## amorphous Al53La44Y3 oxide
ML-r²SCAN+rVV10 results
remark: a learned potential made the glass
formation energy: -3.50 eV/atom

## triclinic intermetallic BaTi4Ga13W2 (P1, #1)
ML-r2SCAN results
energy of formation: -0.32 eV per atom

## cubic calcium selenide CaSe2 (Pa-3, #205), at 300 K
ML-r²SCAN+rVV10 results
isotopically pure lattice thermal conductivity: 2.24 W/(m K)

## (211)-oriented tetragonal zirconium hafnium silicide Zr2HfSi2 surface (P4/mbm, #127)
ML-r2SCAN results
work function: 3.79 eV

## LiLaGe2 (Pnma)
ML-r2SCAN results
plasma energy in r2SCAN: 2.08 eV

## Cd0.9375Mg0.0625Se0.5625Te0.4375/GaSb on GaSb(110)
ML-HSE06 + SOC results
remark: this method failed a lab check
hole barrier from the first layer into the second: -1.01 eV

## ZnCdSe (87.5% Zn)/SiSn (6.25% Sn) heterostructure, strained to Si (110)
ML-HSE06 + SOC results
remark: this method failed a lab check
hole barrier from the first layer into the second: -0.75 eV

## (010)-oriented orthorhombic CaMnSiS4 surface (Ama2, #40), from the bulk band edges
ML-HSE06 results
ionization potential: 6.59 eV

## trigonal Ra2H2Se (P-3m1, #164)
ML-r2SCAN results
mean electron mass: 0.50 electron masses

## ZnTe (110) with a Pt3Si overlayer
ML-r2SCAN results
interface energy: 0.80 J/m²

## bilayer NaSnPO3F(OH)
ML-r²SCAN+rVV10 results
remark: this method failed a lab check
work of separation: 0.565 J/m²

## monoclinic yttrium niobate (C2/c, #15)
ML-r2SCAN results
estimated band gap: 4.16 eV